compound & space group & theory & bulk modulus [GPa] \\
\hline
Sc2H6PtAu & R-3m & ML-DFT-r2SCAN & 109 \\